CaLaMnSnO₆ (P1) by ML-r2SCAN+U → ε_∞ 4.78